| compound | space group | system | theory | remark | result |
|---|---|---|---|---|---|
| CaY8MgSi6O26 | #143 | - | ML-HSE06 | - | electronic permittivity 3.2 |
| amorphous In87Sn10P3 oxide | - | - | ML-r2SCAN+rVV10 | a learned potential made the glass | density 6.7 g/cm³ |
| ML GaTe supported on HfSiS | - | - | ML-r2SCAN+rVV10 | - | unrelaxed work of separation 0.3 J/m² |
| Hf2Ti2Fe2Co2Si7 | #216 | - | ML-r²SCAN | - | plasma frequency 1.3 eV |
| fcc Au (111) on top of orthorhombic RuAs2 (010) | - | - | ML-r2SCAN+rVV10 with HSE06 band edges | this method failed a lab check | electron barrier 0.1 eV |
| 3C-silver | - | dilute Cr solute | ML-r²SCAN | - | heat of solution from its element 0.7 eV |
| calcium orthoborate | #167 | beryllium-on-boron substitution | ML-r2SCAN with HSE06 band edges | further charges may be stable | transition level above valence band (0/-1) 1.5 eV |
| cubic BAs (110) deposited on zircon-type NbBO4 (110) | - | - | ML-r2SCAN+rVV10 | this method failed a lab check | work of separation 1.1 J/m² |